Source of all values: a machine-learned model estimating the named method's output, not calculations or measurements. Some random noise has been added.

For a system consisting of Nb at an interstitial site at the boundary between SiGe(110) and a film of TiSi (FeB type) (remark: an idealized interface), the ML-estimated r2SCAN minimum segregation energy (interface minus semiconductor interior, at the most favourable site) is -2.9 eV.
Within ML-estimated r2SCAN, the segregation energy (best interface site versus semiconductor bulk, negative values favour pile-up) for a single C interstitial located at the Ge(111)/Pt boundary (remark: an idealized interface) comes to -1.6 eV.
Using ML-estimated r2SCAN, we find that the interface segregation energy (lowest-energy interface site minus semiconductor bulk site) for an interstitial Cl atom located at the SiGe(001)/amorphous Nb0.9Ti0.1O2.45 boundary (remark: an idealized interface; a learned potential made the glass) is about -5.43 eV.
Method: ML-estimated r2SCAN; property: interfacial segregation energy; structure: Zn at an interstitial site at the Ta5Si3 (relaxed from COD 1528331)/Ge(001) interface (remark: an idealized interface); value: -2.76 eV.
The ML-estimated r2SCAN value of the segregation energy per dopant atom for an interface between Pt (fcc) and Si(110) containing an extra Mo atom between lattice sites (remark: an idealized interface) is -2.1 eV.
The ML-estimated r2SCAN number for the interface segregation energy (referenced to the dopant inside the semiconductor, negative if the best interface site attracts it) of the TaB2 (AlB2 type)/Si(111) interface with the Nb_i defect (remark: an idealized interface) is -1.93 eV.
For the Ni_i defect at an interface site in the Ta2Si (CuAl2 type)/Si(001) stack (remark: an idealized interface), the solute segregation energy (energy with the dopant at its preferred interface site less that with it in the semiconductor) expected from ML-estimated r2SCAN is -1.80 eV.
For the Al_Si substitutional defect at the interface of SiGe(001) with an overlayer of amorphous SrO (remark: an idealized interface; a learned potential made the glass), the ML-estimated r2SCAN dopant segregation energy (best interface site relative to the semiconductor interior, negative if the interface is preferred) is -0.2 eV.
Based on ML-estimated r2SCAN, the interface segregation energy (lowest-energy interface site minus semiconductor bulk site) for the C interstitial at the buried interface of YTe-covered Si(111) (remark: an idealized interface) is estimated at -1.81 eV.
Within ML-estimated r2SCAN, the segregation energy (energy change on moving the dopant from inside the semiconductor to its most stable interface site) for substitutional B on the Si site at the interface of Si(110) with an overlayer of PdSi (MnP type) (remark: an idealized interface) comes to -0.68 eV.
The ML-estimated r2SCAN best-site segregation energy (interface minus semiconductor interior) for S at an interstitial site at an interface site in the VIr/Si(111) stack (remark: an idealized interface) is -2.5 eV.
The ML-estimated r2SCAN bulk-to-interface segregation energy for a single Au interstitial at the interface that Si(001) forms with ZrVSi (remark: an idealized interface) is -1.6 eV.
